The numbers that follow are not calculations or measurements: all are machine-learned estimates of what the specified method would give. Some random noise has been added.

Checked the ML-predicted HSE06 E_bind (neutral pair from neutral constituents, positive = bound) for the (Sn_Si–Li_Ge) defect complex in zinc-blende Si0.5Ge0.5 (an ordered alloy) and got about 1.06 eV.
In this work, the complex binding energy (neutral defects, isolated defects minus complex) for a complex of an arsenic vacancy defect and a substitutional phosphorus impurity at the gallium site in CuAu-I ordered In0.5Ga0.5As (No. 115, atomically ordered alloy) at the ML-predicted HSE06 level is 1.69 eV.
For the Pd(001)/polar orthorhombic hafnia-structured HfO2(210) boundary decorated with 0.62 ML of oxygen (remark: not checked against measurements), we find the ML-predicted r²SCAN relaxed adhesion energy (work per area to split the interface, minimized over which surface keeps the impurity) to be 0.8 J/m².
The value we adopt for the ML-predicted r2SCAN+rVV10 impurity-modified work of separation of a layer of Y(0001) on a substrate of HfC(001) with chlorine impurities at 1.1e15 cm⁻² sandwiched between them (remark: this method has passed no lab check, and failed one on pairs that react) is 0.33 J/m².
In the case of the Zn(0001)/V-terminated V3Si(111) boundary decorated with 4.0 atoms of boron per square nanometre (remark: this method has passed no lab check, and failed one on pairs that react), the work of separation after relaxation from ML-predicted r2SCAN+rVV10 is 3.1 J/m².
[ML-predicted HSE06] The Eb for neutral pair from neutral constituents (energy cost of separating the pair) for the complex formed by interstitial Zn and an O monovacancy in sinoite (Si2N2O) is 2.0 eV.
Estimated film-substrate work of separation (including relaxation, with the impurity remaining on the surface where it is more stable) for Cu(111) on YTaO4(010) with 7.5 atoms/nm² of boron trapped beneath the film (remark: not checked against measurements) (ML-predicted r²SCAN): 0.66 J/m².
Next is a vacancy whose nearest neighbours include two N and two C in diamond cubic Si, where ML-predicted HSE06 puts the full dissociation energy (cost of separating the cluster into a vacancy and individual dopants, all neutral) at 6.7 eV.
This section concerns silicon replacing selenium paired with the hydrogen interstitial in zinc selenide, whose association energy for neutral pair from neutral constituents (positive = bound) in ML-predicted HSE06 is 2.7 eV.
The E$_{b}$ for neutral defects (positive means attraction) for a defect pair of interstitial boron and interstitial nickel (B$_{i}$–Ni$_{i}$) in cubic diamond (C), according to ML-predicted HSE06, is 3.62 eV.
According to ML-predicted r²SCAN, the interface segregation energy for interstitial iron in the interfacial region of Sc0.6La0.4O1.5/Si(001) (remark: an idealized interface; a learned potential made the glass) equals about -0.1 eV.
Here the work of adhesion (energy per area to part the interface into relaxed surfaces, leaving the impurity where the energy is lower) for Re(0001) in contact with Ta-terminated Ta2B(001) across an interface containing 5.0e14 atoms/cm² of sulfur (remark: this method has passed no lab check, and failed one on pairs that react) is given by ML-predicted r2SCAN+rVV10 as 2.5 J/m².
At the ML-predicted r²SCAN level, the best-site segregation energy (interface minus semiconductor interior) for interstitial niobium at the plane of contact between Au and Si(111) (remark: an idealized interface) is about -1.69 eV.
